Machine-learning estimates, not calculations

compound; functional; remark; result
Fm-3m Pt(111) on Pm-3m LaZn(110); estimated r2SCAN+rVV10; -; work of separation per unit area 4.2 J/m2
B2 YbIn(100) on top of CsCl-type TiTc(111); estimated r2SCAN+rVV10; -; work of separation per unit area 3.3 J/m2
C49 ZrSi2(001) on top of rutile-type RuO2(100); estimated r2SCAN+rVV10; -; work of separation per unit area 4.1 J/m2
interface between Os(0001) and rutile-type TiO2(101); estimated r2SCAN+rVV10; this method failed a lab check: a work of adhesion's change between two substrates; interface separation energy 1.6 J/m2
Fm-3m CoSi2(110) on I4/mcm Zr2Ni(110); estimated r2SCAN+rVV10; -; work of separation per unit area 4.1 J/m2
cubic BaO(100) on top of orthorhombic AlInN2(100) [wurtzite (11-20)]; estimated r2SCAN+rVV10; -; work of separation per unit area 2.1 J/m2
tetragonal Pd4S(100) on top of fcc Cu(111); estimated r2SCAN+rVV10; -; work of separation per unit area 3.3 J/m2
F-43m NiMnSb(111) on Fm-3m SrS(100); estimated r2SCAN+rVV10; this method failed a lab check: work of separation; work of separation per unit area 0.9 J/m2
interface between Ba(110) and Si-terminated Ti3SiC2(0001); estimated r2SCAN+rVV10; this method has passed no lab check, and failed one on pairs that react; interface separation energy 2.4 J/m2
cubic LaN(100) on top of hexagonal MoS2(0001); estimated r2SCAN+rVV10; -; work of separation per unit area 0.7 J/m2
cubic ScS(100) on top of cubic AuZn(100); estimated r2SCAN+rVV10; -; work of separation per unit area 1.6 J/m2
tetragonal MoSi2(101) on top of tetragonal TiAl(101); estimated r2SCAN+rVV10; -; work of separation per unit area 3.4 J/m2